Machine-learning estimates, not calculations

## HfO2 [Pca21], Be_Hf-Te_O complex
ML-HSE06 results
association energy for Be_Hf(-2) + Te_O(+2) → Be_Hf–Te_O(0): 3.18 eV

## diamond cubic Si [Fd-3m], Pd-on-Si substitution next to substitutional B on the Si site
ML-estimated HSE06 results
binding energy with the Fermi level at the valence band's top: 0.71 eV

## zinc-blende GaAs [F-43m], Sc on Ga's site next to interstitial Be
surrogate HSE06 results
neutral binding energy: 0.27 eV

## bixbyite In2O3, Sr on the In site paired with a In vacancy [-4]
ML-HSE06 results
migration energy: 2.23 eV

## wurtzite GaN, Fe_i defect adjacent to Y on the Ga sublattice
estimated HSE06 results
remark: shallow levels aren't counted
(+3/+2) level measured from the valence band maximum: 0.16 eV

## HfSiO4 [I41/amd], F on O's site next to Ge on Hf's site
ML-HSE06 results
energy lowering upon pairing, F_O(-1) + Ge_Hf(-2) → F_O–Ge_Hf(-3): 0.23 eV

## GaP [F-43m], Pd migration by the interstitial mechanism, zinc-blende, charge 0
ML-predicted r2SCAN results
migration barrier: 0.51 eV

## 2H-WSe2, Na on W's site next to interstitial Cl
ML-HSE06 results
remark: shallow levels aren't counted
transition level above valence band (-2/-3): 1.35 eV